Surrogate-model predictions

{"compound": "NaMgF3(101) [Pnma] covered by BaO2(001) [I4/mmm]", "method": "surrogate r2SCAN+rVV10", "work per unit area to separate the interface into two free surfaces [J m⁻²]": 1.04}
{"compound": "HfSe3(10-1) [P21/m] covered by LaS(100) [Fm-3m]", "method": "surrogate r2SCAN+rVV10", "remark": "this method failed a lab check: work of separation", "work per unit area to separate the interface into two free surfaces [J m⁻²]": 1.78}
{"compound": "P63/m Nb3S4(10-10) on P4/nmm ZrSiS(001)", "method": "surrogate r2SCAN+rVV10", "work per unit area to separate the interface into two free surfaces [J m⁻²]": 1.11}
{"compound": "Pmmn Cu3Al(100) on R-3c IrF3(10-14)", "method": "surrogate r2SCAN+rVV10", "remark": "this method failed a lab check: work of separation", "work per unit area to separate the interface into two free surfaces [J m⁻²]": 2.88}
{"compound": "Fe(110) [Im-3m] covered by Nb6C5(021) [C2/m]", "method": "surrogate r2SCAN+rVV10", "work per unit area to separate the interface into two free surfaces [J m⁻²]": 3.17}
{"compound": "YGa2(0001) [P6/mmm] covered by Rh(111) [Fm-3m]", "method": "surrogate r2SCAN+rVV10", "work per unit area to separate the interface into two free surfaces [J m⁻²]": 4}
{"compound": "Sr2Nb2O7(010) [Cmc21] covered by CoGe2(201) [Cmce]", "method": "surrogate r2SCAN+rVV10", "remark": "this method failed a lab check: work of separation", "work per unit area to separate the interface into two free surfaces [J m⁻²]": 0.56}
{"compound": "Ag(001) on HfO2(101) (tetragonal zirconia structure)", "method": "surrogate r2SCAN+rVV10", "remark": "this method failed a lab check: a work of adhesion's change between two substrates", "reversible work per unit area to separate the interface into two free surfaces [J m⁻²]": 0.76}
{"compound": "GaP(111)A [F-43m] covered by Ag3AsS4(010) [Pmn21]", "method": "surrogate r2SCAN+rVV10", "work per unit area to separate the interface into two free surfaces [J m⁻²]": 0.93}
{"compound": "Fm-3m TaN(100) on R-3m Bi3Se4(0001)", "method": "surrogate r2SCAN+rVV10", "work per unit area to separate the interface into two free surfaces [J m⁻²]": 1.77}
{"compound": "TiAl3(001) [I4/mmm] covered by Nb3Pt(111) [Pm-3n]", "method": "surrogate r2SCAN+rVV10", "work per unit area to separate the interface into two free surfaces [J m⁻²]": 3.74}
{"compound": "FeNi(001) [P4/mmm] covered by TaSe3(10-1) [P21/m]", "method": "surrogate r2SCAN+rVV10", "work per unit area to separate the interface into two free surfaces [J m⁻²]": 1.48}
{"compound": "R-3m RbSmSe2(0001) on P21/c As2S3(010)", "method": "surrogate r2SCAN+rVV10", "work per unit area to separate the interface into two free surfaces [J m⁻²]": 0.32}
{"compound": "Sr(111) on top of Na2O(110)", "method": "surrogate r2SCAN+rVV10", "remark": "this method failed a lab check: a work of adhesion's change between two substrates", "reversible work per unit area to separate the interface into two free surfaces [J m⁻²]": 1.02}
{"compound": "Pa(110) [I4/mmm] covered by Ga(111) [Cmce]", "method": "surrogate r2SCAN+rVV10", "work per unit area to separate the interface into two free surfaces [J m⁻²]": 2.73}
{"compound": "Fm-3m Rh(111) on P63/mcm Sc5Si3(0001)", "method": "surrogate r2SCAN+rVV10", "work per unit area to separate the interface into two free surfaces [J m⁻²]": 4.32}
{"compound": "Li3As(0001) [P63/mmc] covered by CoSi2(111) [Fm-3m]", "method": "surrogate r2SCAN+rVV10", "remark": "this method failed a lab check: work of separation", "work per unit area to separate the interface into two free surfaces [J m⁻²]": 0.9}
{"compound": "CoSi2(111) [Fm-3m] covered by LaMg2(100) [Fd-3m]", "method": "surrogate r2SCAN+rVV10", "work per unit area to separate the interface into two free surfaces [J m⁻²]": 2.77}
{"compound": "K2PtCl6(110) [Fm-3m] covered by Co2FeAl(110) [Fm-3m]", "method": "surrogate r2SCAN+rVV10", "remark": "this method failed a lab check: work of separation", "work per unit area to separate the interface into two free surfaces [J m⁻²]": 1.13}
{"compound": "Ni3S2(01-12) [R32] covered by Pt(100) [Fm-3m]", "method": "surrogate r2SCAN+rVV10", "work per unit area to separate the interface into two free surfaces [J m⁻²]": 3.53}
{"compound": "I-42d CdSnP2(110) on I-42m Cu2ZnSiTe4(110)", "method": "surrogate r2SCAN+rVV10", "work per unit area to separate the interface into two free surfaces [J m⁻²]": 0.86}
{"compound": "MgI2(0001) [P-3m1] covered by NbSe2(0001) [P63/mmc]", "method": "surrogate r2SCAN+rVV10", "remark": "this method failed a lab check: work of separation", "work per unit area to separate the interface into two free surfaces [J m⁻²]": 0.23}
{"compound": "Ti3O(0001) [P-31c] covered by Rh2P(111) [Fm-3m]", "method": "surrogate r2SCAN+rVV10", "work per unit area to separate the interface into two free surfaces [J m⁻²]": 4.47}
{"compound": "HfSi(001) [Pnma] covered by PtSn2(111) [Fm-3m]", "method": "surrogate r2SCAN+rVV10", "work per unit area to separate the interface into two free surfaces [J m⁻²]": 1.74}